1. Ta5AlZnN10 (No. 15): ML-r2SCAN effective hole mass 1.2 m_e
2. RbLiSrCl4 (P21/m): ML-r²SCAN+rVV10 effective hole mass 2.1 m_e
3. C12H16K2N12O16Zn (No. 12): ML-r²SCAN+rVV10 effective hole mass 16 m_e
4. Mg4SiS6 (No. 9): ML-r²SCAN+rVV10 effective hole mass 2.0 m_e